Properties predicted by machine learning for known or invented materials (not simulated directly).

Within ML-r2SCAN, Se3NiIr2 (Pnma) is found to have a G-modulus of 57 GPa.